Surrogate-model predictions

TiO2 (112) [I41/amd]/KMgF3 (100) was studied in ML-estimated r2SCAN+rVV10, where its work of separation equals 0.71 J m⁻².
P4/mmm CuAu(101) on Pmmn Ag3Sn(021) was studied in ML-estimated r2SCAN+rVV10, where its work of separation equals 1.95 J m⁻².
Within ML-estimated r2SCAN+rVV10, Pt (110)/RbAlF4 (001) (remark: this method failed a lab check: work of separation) is found to have a work of separation of 0.23 J m⁻².
Within ML-estimated r2SCAN+rVV10, CsAuCl3 (112)/Cu2ZnGeS4 (110) is found to have a work of separation of 0.58 J m⁻².
ZrSi2 (010)/MnGa (001) was studied in ML-estimated r2SCAN+rVV10, where its work of separation equals 3.66 J m⁻².
Within ML-estimated r2SCAN+rVV10, GaSb (110)/Sr2GeSe4 (100) is found to have a work of separation of 0.44 J m⁻².
Within ML-estimated r2SCAN+rVV10, Rh2P (111)/HfSi (001) is found to have a work of separation of 3.93 J m⁻².
Within ML-estimated r2SCAN+rVV10, Ru (10-11)/AlB2 (0001) is found to have a work of separation of 5.48 J m⁻².
LaPb3 (100)/CaWO4 (101) was studied in ML-estimated r2SCAN+rVV10 (remark: this method failed a lab check: work of separation), where its work of separation equals 0.83 J m⁻².
Within ML-estimated r2SCAN+rVV10, Sc3InN (110)/Ta3B2 (100) is found to have a work of separation of 3.41 J m⁻².
Within ML-estimated r2SCAN+rVV10, Co2Si (001)/WB2 (10-12) is found to have a work of separation of 3.85 J m⁻².
Within ML-estimated r2SCAN+rVV10, Fm-3m LaSe(100) on P63/mmc LiO(10-12) (remark: this method failed a lab check: work of separation) is found to have a work of separation of 3.99 J m⁻².
Within ML-estimated r2SCAN+rVV10, Pt (100)/InP (111)B (remark: this method failed a lab check: work of separation) is found to have a work of separation of 3.35 J m⁻².
Within ML-estimated r2SCAN+rVV10, Ni2Si (001)/rhombohedral Ga2O3 (01-12) (remark: this method failed a lab check: work of separation) is found to have a work of separation of 1.88 J m⁻².
Within ML-estimated r2SCAN+rVV10, Ta3AlC2 (0001)/Co2MnSi (111) is found to have a work of separation of 5.09 J m⁻².
tetragonal ZrO2 (100)/CaMoO4 (001) was studied in ML-estimated r2SCAN+rVV10, where its work of separation equals 0.76 J m⁻².